These calculated values have been blurred a little, so none is exact.

Approximate r2SCAN (VASP, relaxed) electron barrier height shift for silicon contacted by amorphous Ti0.50Si0.50 (wide sample 1) with B in place of Si at site 1 of plane 3 (4 neighboring Si atoms): 0.27 eV.
Estimated valence band lineup (WTeS measured from GaSe) for monolayer GaSe stacked on monolayer WTeS (remark: this method failed a lab check: barrier for holes) (approximate r2SCAN+rVV10 with HSE06 band edges): 0.32 eV.
The conduction band lineup (BiClTe measured from GaSe) obtained with approximate r2SCAN+rVV10 with HSE06 band edges for BiClTe on GaSe is about -0.76 eV.
Going by approximate HSE06 hybrid DFT, the pair binding energy for neutral pair from neutral constituents (> 0 is attractive) for the H_i–Mg_In complex in cubic indium phosphide (F-43m, #216) should be about 2.02 eV.
Next is GaGeTe on ZrNCl, where approximate r2SCAN+rVV10 with HSE06 band edges puts the conduction band lineup (GaGeTe measured from ZrNCl) at about 0.9 eV.
Using approximate HSE06 hybrid DFT, we find that the pair binding energy for neutral pair from neutral constituents (> 0 is attractive) for the V_O–Ti_Zr complex in monoclinic zirconia is about 1.06 eV.
For GaAs0.5625Sb0.4375/In0.4375Ga0.5625As0.9375Sb0.0625 on In0.9375Al0.0625P(001), the valence band lineup (GaAs0.5625Sb0.4375 measured from In0.4375Ga0.5625As0.9375Sb0.0625) expected from approximate HSE06 + SOC is about 0.2 eV.
